Task: estimate the ML-r2SCAN meta-GGA result for W3Be deposited on a-HfO2 (remark: a learned potential made the glass).
Answer: unrelaxed work of separation 3.04 J m-2

Task: estimate the ML model of a dielectric-dependent hybrid+SOC result for the KTaO3/BiAlO3 heterojunction on a (001) LaGaO3 substrate (remark: this method failed a lab check).
Answer: conduction band offset ΔEc (positive if lower in the first layer) -0.32 eV

Task: estimate the ML-r2SCAN meta-GGA result for LiSrGaF6 (lithium strontium gallium fluoride) [#149].
Answer: predicted band gap Eg 7.40 eV

Q: What does ML-r²SCAN+rVV10 give for orthorhombic Sc2Se3(001) grown on cubic InP(110) (remark: this method failed a lab check)?
A: The work of separation is 0.91 J m-2.

Q: What does ML-HSE06 hybrid DFT give for a vanadium antisite on the Zn site in Zn2V2O7 (zinc pyrovanadate) [#14] (remark: further charges may be stable)?
A: The (+1/0) level relative to the valence band maximum is 3.09 eV.

Q: What does ML-r²SCAN+rVV10 with HSE06 band edges give for a Pt3Sn(111)/Mg-terminated KMgF3(001) (cubic perovskite type) stack?
A: The n-SBH is 5.10 eV.

Task: estimate the ML-r2SCAN meta-GGA result for the (221) face of Ni3Ir5 intermetallic [#65].
Answer: r²SCAN adsorption energy of O 0.13 eV

Q: What does ML-r2SCAN meta-GGA give for Ba31ScO31N [#99]?
A: The effective mass of electrons is 0.63 mₑ.